compound  space group  system  functional  remark  result
Fe2Ge2TeSeO2  Pmc21  -  ML-r²SCAN  -  ion-clamped dielectric constant 10.6
NiAs-type IrSb  -  -  ML-GGA-PBEsol  -  resistivity ρ at 300 K 22.0 μΩ·cm
FRuRhIn2  #119  -  ML-r²SCAN  -  modulus of rigidity 46.4 GPa
ZnO(10-10) covered by TiNi3  -  -  ML-r2SCAN with HSE06 band edges  this method failed a lab check  n-SBH -0.16 eV
a-Si0.8Mg0.2O1.8/single-layer MoS2 insulator-semiconductor interface  -  -  ML-r2SCAN with hybrid band edges  a learned potential made the glass; this method failed a lab check  ΔE_c (insulator relative to the semiconductor) 2.91 eV
Ti5SiB2  #140  (001) facet  ML-r²SCAN  -  work function Φ 4.36 eV
ZrGa2 on β-Ga2O3(010)  -  -  ML-r²SCAN  -  interfacial energy γ 0.49 J/m2
Mn5PdS8  F-43m  -  ML-r²SCAN  -  resistivity ρ at 300 K 98 μΩ·cm
Cmcm BaZnOS(010) with a Pm-3n Mo3Ge(111) overlayer  -  -  ML-r2SCAN+rVV10  this method failed a lab check  work of separation W_sep 1.57 J/m2
P-3m1 NiTe2(0001)/F-43m GaP(111)B  -  -  ML-r2SCAN+rVV10 with HSE06 band edges  this method failed a lab check  n-SBH 1.75 eV
C10H6CuN4NiS4  #131  -  ML-HSE  -  estimated energy gap 1.66 eV
R-3m Sb(0001)/R-3c AlF3(0001), coincidence cell 2  -  -  ML-r2SCAN+rVV10 with HSE06 band edges  this method failed a lab check  n-SBH 1.58 eV